Machine-learning estimates for possibly hypothetical materials (not first-principles results).

crystal & symmetry & theory & remark & result \\
\hline
AgAsSe & Pnma & ML-DFT-r2SCAN & without LO-TO splitting & maximum zone-center phonon frequency (no LO-TO splitting) 264 1/cm \\
crystalline rhodium on alumina, interfacial oxygen 2 nm⁻² & - & ML-DFT-r2SCAN & a learned potential made the glass & work per unit area to separate the interface without relaxation 1.4 J m⁻² \\
non-crystalline CaO-HfO$_{2}$-TiO$_{2}$ (molar ratio 68:24:8) & - & ML-r2SCAN+rVV10 & a learned potential made the glass & ΔE$_{form}$ -3.3 eV/atom \\
tungsten carbide (10-10)/HgCdTe$_{2}$(112) [zincblende (110)] & - & ML-r2SCAN+rVV10 with HSE06 band edges & this method failed a lab check & n-type Schottky barrier height -0.4 eV \\